{"compound": "Na4Si2S5", "space_group": "P-1", "method": "ML-r2SCAN+rVV10, without spin-orbit coupling, averaged at 300 K, over all directions", "mean hole mass [mₑ]": 2.21}
{"compound": "C9H5BrO2", "space_group": "P21", "method": "ML-r2SCAN+rVV10", "hole mass [m_e]": 5.9}
{"compound": "CrP4O11", "space_group": "P21/c", "method": "ML-r2SCAN+U", "hole mass [m_e]": 26.4}
{"compound": "BaBeVPO8", "space_group": "Pm", "method": "ML-r2SCAN+U", "hole mass [m_e]": 5.1}
{"compound": "PbGeS2", "space_group": "P21/m", "method": "ML-r2SCAN+rVV10", "hole mass [m_e]": 0.46}
{"compound": "AgSrZnScTe4", "space_group": "I-4", "method": "ML-HSE06 + spin-orbit coupling", "hole mass [m_e]": 0.60}
{"compound": "SmPtGeBr7", "space_group": "P-1", "method": "ML-r2SCAN+rVV10", "hole mass [m_e]": 2.75}
{"compound": "AgPSe4", "space_group": "P-1", "method": "ML-r2SCAN+rVV10", "hole mass [m_e]": 1.29}
{"compound": "Ca2AgNbO6", "space_group": "P21/m", "method": "ML-r2SCAN meta-GGA", "hole mass [m_e]": 2.03}
{"compound": "Si5H11F4N2P", "space_group": "P-1", "method": "ML-r2SCAN+rVV10", "hole mass [m_e]": 3.18}
{"compound": "SrSn6N8", "space_group": "P63/mmc", "method": "ML-r2SCAN meta-GGA", "hole mass [m_e]": 1.33}
{"compound": "CsAsBrF3", "space_group": "P-1", "method": "ML-r2SCAN meta-GGA", "hole mass [m_e]": 8.9}
{"compound": "Cu2AlO3(PO4)", "space_group": "Cm", "method": "ML-r2SCAN meta-GGA", "hole mass [m_e]": 4.1}
{"compound": "Ba4HfPt2O10", "space_group": "Cmc21", "method": "ML-r2SCAN meta-GGA", "hole mass [m_e]": 5.0}
{"compound": "BaGaAsO", "space_group": "P63mc", "method": "ML-r2SCAN meta-GGA", "hole mass [m_e]": 0.57}
{"compound": "KRbLi2Co4O8", "space_group": "R-3m", "method": "ML-r2SCAN meta-GGA", "hole mass [m_e]": 5.8}
{"compound": "TlLaO3S", "space_group": "P21/m", "method": "ML-r2SCAN meta-GGA", "hole mass [m_e]": 1.88}
{"compound": "Na2CaTiO4", "space_group": "Pmn21", "method": "ML-r2SCAN meta-GGA", "hole mass [m_e]": 7.3}
{"compound": "Zn9Co3Se8S4", "space_group": "P4/mmm", "method": "ML-r2SCAN meta-GGA", "hole mass [m_e]": 1.44}
{"compound": "Mg3CrP4", "space_group": "Pmn21", "method": "ML-r2SCAN meta-GGA", "hole mass [m_e]": 1.35}
{"compound": "ZnMg4O8", "space_group": "R-3m", "method": "ML-r2SCAN+U", "hole mass [m_e]": 3.04}
{"compound": "TlInTiTe3", "space_group": "P21/m", "method": "ML-r2SCAN+rVV10", "hole mass [m_e]": 0.50}
{"compound": "Rb2(SH)I", "space_group": "P21/m", "method": "ML-r2SCAN+rVV10", "hole mass [m_e]": 4.3}
{"compound": "Rb2ZnPd2O6", "space_group": "C2/m", "method": "ML-r2SCAN+U", "hole mass [m_e]": 4.4}
{"compound": "Cs2SrSnCl6", "space_group": "Fm-3m", "method": "ML-r2SCAN+rVV10", "hole mass [m_e]": 1.19}
{"compound": "Be3Zn3Cd5Te6S5", "space_group": "P-4m2", "method": "ML-r2SCAN+rVV10", "hole mass [m_e]": 0.50}
{"compound": "Cs2NbV3Pb4Cl22", "space_group": "P-1", "method": "ML-r2SCAN+U+rVV10", "hole mass [m_e]": 8.5}
{"compound": "ScPoBr", "space_group": "Pnnm", "method": "ML-r2SCAN+rVV10", "hole mass [m_e]": 0.36}
{"compound": "Li3In28As21P8", "space_group": "Cm", "method": "ML-r2SCAN meta-GGA", "hole mass [m_e]": 0.53}
{"compound": "double perovskite Sr2MgTeO6", "space_group": "I4/m", "method": "ML-r2SCAN+U", "hole mass [m_e]": 2.09}
{"compound": "MgMn2F6", "space_group": "R-3", "method": "ML-r2SCAN+U", "hole mass [m_e]": 15.8}
{"compound": "BaBiO(BO3)", "space_group": "P21/c", "method": "ML-r2SCAN meta-GGA", "hole mass [m_e]": 3.4}